Machine-learning estimates, not calculations

formula; theory; remark; work of separation [J/m²]
Pm-3m VIr3(100) covered by P-62m Pt2Ge(11-21); surrogate r²SCAN+rVV10; -; 4.7
F-43m InSb(100) on I-42d CuPN2(101); surrogate r²SCAN+rVV10; -; 1.6
Fm-3m Al(100) on P63mc BeO(10-10); surrogate r²SCAN+rVV10; this method failed a lab check: work of separation; 0.7
P-31m Ta2N(0001) on Pm-3m TbHg(111); surrogate r²SCAN+rVV10; -; 3.7
Pnma Pt2Ge3(100) covered by P4_2/mnm IrO2(100); surrogate r²SCAN+rVV10; -; 2.7
P63/mmc Hf(0001) on Pnma SrZrO3(001); surrogate r²SCAN+rVV10; this method failed a lab check: work of separation; 2.5
P4/mmm TiAl(001) on C2/m NbTe2(10-1); surrogate r²SCAN+rVV10; -; 2.1
Fm-3m Ni(111) on P21/c TaON(100); surrogate r²SCAN+rVV10; this method failed a lab check: work of separation; 1.5
I4_1/a BaMoO4(101) covered by P-3m1 Sc2C(0001); surrogate r²SCAN+rVV10; this method failed a lab check: work of separation; 1.8
Li(110)/LaGaO3(010) interface; surrogate r²SCAN+rVV10; this method failed a lab check: a work of adhesion's change between two substrates; 3.2
I-4 Cu2ZnSnSe4(100) on I4/mmm Sr3Ti2O7(001); surrogate r²SCAN+rVV10; -; 0.3
F-43m ScPdSb(100) covered by I4/mmm Sr3Ti2O7(001); surrogate r²SCAN+rVV10; -; 0.7